Surrogate-model predictions.

1. Ni6P15H31C13O10 in Fdd2, no. 43: ML-r2SCAN+rVV10 formation enthalpy -0.46 eV atom⁻¹
2. SrCo2Al6O12 in I4_1/amd, no. 141: ML-r2SCAN+U formation enthalpy -3.01 eV atom⁻¹
3. MgIn2O4 (magnesium indium oxide) in C2/m, no. 12: ML-r2SCAN+rVV10 formation enthalpy -2.16 eV atom⁻¹
4. InRuO3 in P-1, no. 2: ML-r²SCAN formation enthalpy -1.34 eV atom⁻¹